Estimated by a model fitted to DFT

formula, symmetry, system, functional, remark, result
monoclinic HfO2, P21/c, Zr on Hf's site next to interstitial Mn, ML-predicted HSE06, shallow levels aren't counted, (0/-) acceptor level above the valence band 4.39 eV
alpha-Al2O3, R-3c, W on Al's site next to interstitial N, surrogate HSE06, shallow levels aren't counted, (4+/3+) transition level above the valence band 1.21 eV
gallium mononitride, -, (N(i)–O(i)) defect complex, ML-HSE06, shallow levels aren't counted, (2+/+) double donor level above the valence band 0.48 eV
aluminium nitride, -, (Ca(Al)–Sn(Al)) defect complex, estimated HSE06, shallow levels aren't counted, (0/2-) transition level above the valence band 4.9 eV
alpha-quartz silicon(IV) oxide, "P3221, No. 154", (C(i)–H(i)) defect complex, ML-predicted HSE06, shallow levels aren't counted, (+/0) donor level above the valence band 3.87 eV
A-lanthanum sesquioxide, -, (C(O)–Re(La)) defect complex, surrogate HSE06, shallow levels aren't counted, (2-/3-) triple acceptor level above the valence band 4.96 eV
3C-carborundum, -, (F(Si)–Cu(i)) defect complex, estimated HSE06, shallow levels aren't counted, (+/0) donor level above the valence band 1.33 eV